# Machine-learning estimates for known or invented materials (not simulated directly)

Crystal; Functional; Remark; Density ρ [g/cc]
a-Sn18Ti73S9; ML-r2SCAN+rVV10; a learned potential made the glass; 5.20
a-Sn32S42Se26; ML-r2SCAN+rVV10; a learned potential made the glass; 4.30
amorphous Co46Ni15Nb25Si14 alloy; ML-r²SCAN; a learned potential made the glass; 8.34
amorphous 84WO3-16SiO2 (mol%); ML-r2SCAN+rVV10; a learned potential made the glass; 4.94
amorphous W50Ni28P15B7; ML-r²SCAN; a learned potential made the glass; 14.26
amorphous 56SiO2-44CaO (mol%); ML-r2SCAN+rVV10; a learned potential made the glass; 2.75
amorphous 60.5ZrO2-31.4TiO2-8.1Nb2O5 (mol%); ML-r2SCAN+rVV10; a learned potential made the glass; 4.99
a-La0.79Zr0.17Al0.04O0.634N0.634; ML-r2SCAN+rVV10; a learned potential made the glass; 5.94
amorphous Sb49Ge13Se38; ML-r2SCAN+rVV10; a learned potential made the glass; 5.46
amorphous 39.7Al2O3-47.3ZnO-8.4Y2O3-4.6B2O3 (mol%); ML-r2SCAN+rVV10; a learned potential made the glass; 3.98
amorphous Co85B10Zr5 alloy; ML-r²SCAN; a learned potential made the glass; 8.51
a-Sb22Se66Te12; ML-r2SCAN+rVV10; a learned potential made the glass; 5.05
a-Y0.8Hf0.2O0.8N0.533; ML-r2SCAN+rVV10; a learned potential made the glass; 5.99
a-Ge17As6Se38Te39; ML-r2SCAN+rVV10; a learned potential made the glass; 4.86
amorphous Sn47Hf33Zn20 oxide; ML-r2SCAN+rVV10; a learned potential made the glass; 7.46
a-As17Se40S43; ML-r2SCAN+rVV10; a learned potential made the glass; 3.36